# Values estimated by a neural network for known or invented materials (not simulated directly)

## rhombohedral Ga2Zr5N3 (R-3m)
ML-r2SCAN meta-GGA results
room-temperature resistivity: 62 uOhm cm

## trigonal Zn2Pd3Cu (P-3m1)
ML-r2SCAN meta-GGA results
room-temperature resistivity: 3.7 uOhm cm